Machine-learning estimates, not calculations

crystal, space group, system, method, remark, result
monoclinic ZrO2, #14, substitutional arsenic on the zirconium site next to substitutional scandium on the zirconium site, estimated HSE06, shallow levels aren't counted, transition level above valence band (+1/0) 0.55 eV
zinc-blende GaP, #216, substitutional lutetium on the gallium site next to the potassium interstitial, ML-HSE06, -, binding energy (positive if they attract) (Lu_Ga(0) + K_i(+1) → Lu_Ga–K_i(+1)) 0.13 eV
4H-SiC, #186, substitutional nitrogen on the carbon site next to the chlorine interstitial, ML-predicted HSE06, -, binding energy (positive if they attract) (Fermi level at mid-gap) -0.26 eV
beta-Si3N4, P63/m, Ta on Si's site next to Y on Si's site, estimated HSE06, -, binding energy (positive if they attract) (Ta_Si(-1) + Y_Si(-1) → Ta_Si–Y_Si(-2)) -0.13 eV